Machine-learning estimates, not calculations

## tetragonal InGaAs<sub>2</sub>(112) [zincblende (110)]/tetragonal AlGaAs<sub>2</sub>(112) [zincblende (110)] interface
ML-predicted r2SCAN+rVV10 results
ideal work of separation (W<sub>sep</sub>): 1.7 J m-2

## cubic HfRu(110)/cubic PbTiO<sub>3</sub>(110) interface
ML-predicted r2SCAN+rVV10 results
remark: this method failed a lab check: work of separation
ideal work of separation (W<sub>sep</sub>): 3.21 J m-2

## hexagonal BaAg<sub>5</sub>(0001)/tetragonal FePt(001) interface
ML-predicted r2SCAN+rVV10 results
ideal work of separation (W<sub>sep</sub>): 2.66 J m-2

## monoclinic BiS<sub>2</sub>(110)/rhombohedral InGaZnO<sub>4</sub>(11-20) interface
ML-predicted r2SCAN+rVV10 results
ideal work of separation (W<sub>sep</sub>): 0.81 J m-2

## tetragonal Hf<sub>2</sub>Si(211)/rhombohedral InSe(0001) interface
ML-predicted r2SCAN+rVV10 results
remark: this method failed a lab check: work of separation
ideal work of separation (W<sub>sep</sub>): 1.29 J m-2

## cubic LaRu<sub>2</sub>(100)/oP<sub>10</sub>-CrB<sub>4</sub>(101) interface
ML-predicted r2SCAN+rVV10 results
ideal work of separation (W<sub>sep</sub>): 3.76 J m-2

## Pmmn RuB2(001) on I-42d CuGaSe2(101)
ML-predicted r2SCAN+rVV10 results
remark: this method failed a lab check: work of separation
ideal work of separation (W<sub>sep</sub>): 1.99 J m-2

## orthorhombic K<sub>2</sub>PtS<sub>2</sub>(011)/cubic BAs(110) interface
ML-predicted r2SCAN+rVV10 results
ideal work of separation (W<sub>sep</sub>): 0.33 J m-2

## Sr-terminated SrSnO<sub>3</sub>(010) (orthorhombic perovskite type)–Fe(110) interface
ML-predicted r2SCAN+rVV10 results
remark: this method failed a lab check: a work of adhesion's change between two substrates
separation work: 1.34 J m-2

## L12 Ni<sub>3</sub>Si(110)/hexagonal MoN(10-10) interface
ML-predicted r2SCAN+rVV10 results
ideal work of separation (W<sub>sep</sub>): 3.74 J m-2

## tetragonal TaAs(001)/hexagonal Ti(0001) interface
ML-predicted r2SCAN+rVV10 results
ideal work of separation (W<sub>sep</sub>): 3.58 J m-2

## cubic Fe(100)/orthorhombic Ir<sub>2</sub>Si(001) interface
ML-predicted r2SCAN+rVV10 results
ideal work of separation (W<sub>sep</sub>): 3.78 J m-2